Rough figures, taken from calculations and perturbed at random

germanium, Si_Ge–V_Ge pair [-2], unpaired electrons: 2 | approximate r2SCAN (remark: The lowest form has the vacancy as far from the guest as the definition allows, so they may repel, and be kept together only by the definition; At the lowest form or the saddle a carrier is only weakly bound, and spreads over much of the supercell; If the spin changes on the way, to 0 unpaired electrons, the barrier in r2SCAN could be as low as 0.39 eV; If the spin changes on the way, to 0 unpaired electrons, the barrier in HSE06 could be as low as 0.41 eV) | rate-limiting migration barrier (in all three dimensions): 0.27 eV
beta-Si3N4, single C atom replacing N and a single C atom replacing N on neighbouring sites | approximate HSE06 | binding energy of the pair in charge state -2: -0.03 eV
m-HfO2, Zr on Hf's site next to a vacancy of Hf | approximate HSE06 (remark: the host may rearrange around Zr_Hf–v_Hf(+1); a lower state of Zr_Hf–v_Hf(+1) may be missing; v_Hf(+1) can rearrange into a lower defect; the host may rearrange around v_Hf(+1); a lower state of v_Hf(+1) may be missing) | defect-pair binding energy for Zr_Hf(0) + v_Hf(+1) → Zr_Hf–v_Hf(+1): 0.36 eV
diamond cubic Si, vacancy of Si next to interstitial O | approximate HSE06 | pair binding energy for a Fermi level at mid-gap: 1.73 eV
wurtzite AlN, complex of Be at an Al site and Zr in place of one Al atom | approximate HSE06 | transition level above valence band (0/-1): 5.23 eV
monoclinic ZrO2, complex of C in place of one O atom and a C atom occupying an O site | approximate HSE06 (remark: a level of C_O–C_O may be missing) | binding energy (positive if they attract) (C_O(-2) + C_O(+3) → C_O–C_O(+1)): 4.98 eV
4H-SiC (P63mc), Ga-on-Si substitution with the Cl-on-C substitution as its nearest neighbour | approximate HSE06 | pair binding energy (Cl_C(-1) + Ga_Si(-1) → Cl_C–Ga_Si(-2)): 0.53 eV
fcc Cu (Fm-3m, no. 225), vacancy-assisted diffusion of substitutional vanadium on copper sites | approximate r2SCAN meta-GGA | migration barrier (in all three dimensions): 0.79 eV
InGaZnO4 (P2/m), nearest-neighbor pair of interstitial H and W replacing an In atom, an ordered alloy | approximate HSE06 | E_C − ε(+3/+2): 0.66 eV
wurtzite GaN (P63mc), Cd_Ga substitutional defect directly beside As at a site normally held by N | approximate HSE06 (remark: As_N–Cd_Ga can rearrange into a lower defect) | +1/0 thermodynamic level below the CBM: 3.15 eV
zinc-blende GaP (F-43m), Te_P-V_Ga pair | approximate HSE06 (remark: v_Ga can rearrange into a lower defect) | energy lowering upon pairing, Te_P(+1) + v_Ga(0) → Te_P–v_Ga(+1): 0.79 eV
Hf0.5Zr0.5O2 in hafnia's polar orthorhombic form, with Hf and Zr in alternate (001) planes, Al_Hf-Ti_Hf pair | approximate HSE06 (remark: Al_Hf–Ti_Hf can rearrange into a lower defect) | complex binding energy with E_F at mid-gap: 0.49 eV